Machine-learning estimates for real and hypothetical materials (not first-principles results):

Q: What does ML-r²SCAN+rVV10 with HSE06 band edges give for rhombohedral KErS$_2$(0001) covered by orthorhombic CaSO$_4$(010) (remark: 4f levels left out)?
A: The valence band discontinuity ΔE$_v$ (positive if higher in the film) is -6.06 eV.

Task: estimate the ML-r²SCAN+rVV10 with HSE06 band edges result for cubic Ca$_3$BiN(100) covered by cubic Sc$_2$O$_3$(100).
Answer: valence band discontinuity ΔE$_v$ (positive if higher in the film) -4.52 eV

Q: What does ML-DFT-r2SCAN give for SnAgLa₃S₇ (Ima2)?
A: The m$_e$* is 1.44 m0.

Q: What does ML-DFT-r2SCAN give for Lu$_3$CdO$_6$ (#2) (remark: without LO-TO splitting)?
A: The highest Γ-point phonon frequency is 628 cm-1.